Estimates for ideal, clean interfaces

## TaSe3(10-1) (P2_1/m)/Ti2AlC(0001) (P6_3/mmc)
surrogate r²SCAN+rVV10 results
work of interfacial separation: 2.71 J/m²